formula  space group  case  functional  remark  result
cubic YPt₃ (100)/hexagonal CdS (112̄0) stack  -  -  ML-r²SCAN+rVV10 with HSE06 band edges  this method failed a lab check  n-type barrier height 0.20 eV
Nb-Mo-Cr compound NbMo₂Cr₃  Cmmm  -  ML-r²SCAN  -  E_f 0.16 eV atom⁻¹
ordered Bi₂Zr₀.₇₅Ti₁.₂₅O₇  P1  (010) surface plane  ML-r²SCAN  -  ionization energy 6.17 eV
amorphous Si61Ca33Mg6 oxide  -  -  ML-r²SCAN with HSE06's shift  a learned potential made the glass; this method failed a lab check  predicted Tauc band gap 6.47 eV
Pt₃Sn (111)/ML BiOCl junction  -  -  ML-r²SCAN+rVV10  -  work of adhesion W_adh for rigid separation 0.34 J/m²
HfTe₂/ML SnSe junction  -  -  ML-r²SCAN+rVV10 with HSE06 band edges  this method failed a lab check  n-type barrier height 1.44 eV
BeCaO₈Te₂  P1̄  -  ML-r²SCAN+rVV10  -  shear modulus μ 61 GPa
BiPd₂SnTe₂  I4̄m2  -  ML-r²SCAN  -  predicted energy band gap 0.00 eV
Ba3AlGa2As11  C2/c  (101) surface, from the bulk band edges  ML-HSE06  -  ionization energy 4.49 eV
AsBa₄CuN₄Se  P222₁  -  ML-r²SCAN and r²SCAN+rVV10  -  total (electronic + ionic) dielectric constant 16.6
C10H15F2Cl3O  P21  -  ML-r²SCAN+rVV10  -  m_h* 14.7 m0
Tm6B9Ir14Rh7  Ima2  -  ML-r²SCAN  -  Drude plasma frequency 2.36 eV
uranium iridium telluride U₂Ir₂Te  P4/mbm  -  ML-r²SCAN  -  Drude plasma frequency 1.90 eV
FSTb  P4/nmm  interstitial lithium  ML-DD-RSH-CAM  further charges may be stable; 4f levels left out  (+1/0) CTL above the VBM 2.65 eV
Al2ZnHg4Te10  I-4  -  ML-DD-r²SCANH with spin-orbit coupling  -  predicted energy band gap 1.17 eV
tantalum titanium selenide Ta₂Ti₃Se₈  Aem2  -  ML-HSE06  -  predicted energy band gap 0.00 eV